Properties predicted by machine learning for possibly hypothetical materials (not calculations):

1. Ti15SnSe32 (Cm): ML-r²SCAN elastic shear modulus 19.0 GPa
2. tetragonal AcFeF6 (#111): ML-HSE06, on the structure from r2SCAN+U clamped-ion dielectric permittivity ε(∞) 2.28
3. monoclinic Sr2CuAs2 (#12): ML-r2SCAN+rVV10 plasma frequency ω_p 0.42 eV
4. monoclinic Al6Sb4Te3 (#9), (010) surface plane: ML-r2SCAN+rVV10 E_vac − E_VBM 5.18 eV